Estimates, from a fitted model

# ML-estimated characteristic Debye temperature [K]; ML-estimated heat of formation [eV/atom]; ML-estimated room-temperature thermal conductivity [W m⁻¹ K⁻¹]; ML-estimated average atomic volume [Å³]
Tb7B3, 218, -0.32, 7.5, 23.1
EuCo4, 278, -0.05, 15, 14.73
Ti2Ni6Sn3Ge4C, 325, -0.37, 20, 14.59
Hf0.69V0.31, 175, -0.04, 11, 19.76
Hf3Se16I4, 153, -0.63, 1.0, 29.3
Na2TlH4Cl3O2, 203, -1.3, 0.74, 16.80
Nb0.48Mo0.52B2, 792, -0.56, 62, 8.71
Li2HAu, 257, -0.39, 56, 12.05